{"compound": "Cu2Ge8Sb2Te11Se", "space_group": "R3m", "method": "ML-HSE06", "estimated band-gap energy [eV]": 0.63}
{"compound": "MnN18Nb35", "space_group": "No. 1", "method": "ML-r²SCAN", "shear modulus [GPa]": 128}
{"compound": "O13Re2Se2", "space_group": "No. 36", "method": "ML-r²SCAN+U+rVV10", "ΔEf [eV per atom]": -1.09}
{"compound": "amorphous 35.1Al2O3·50GeO2·14.9SiO2", "method": "ML-r²SCAN", "remark": "a learned potential made the glass", "static relative permittivity": 7.7}